## monoclinic C16H12N4O4Zn in C2/c
ML-r2SCAN+rVV10 results
shear elastic modulus: 7 GPa

## tetragonal SrLu2Bi2Te2 in I4cm
ML-r2SCAN results
shear elastic modulus: 25 GPa

## CrZr3S8 in R-3m
ML-r2SCAN results
shear elastic modulus: 14 GPa

## tetragonal Ca2Au7Sn in P-4m2
ML-r2SCAN results
shear elastic modulus: 13 GPa

## ThScNi2InSn in Pmn21
ML-r2SCAN results
shear elastic modulus: 48 GPa

## Ba2CuAl3 in Cm
ML-r2SCAN results
shear elastic modulus: 17 GPa

## triclinic CaSn2Zr3Nb2O16 in P1
ML-r2SCAN results
shear elastic modulus: 78 GPa

## Ca2Pd7ZnP3 in P-1
ML-r2SCAN results
shear elastic modulus: 40 GPa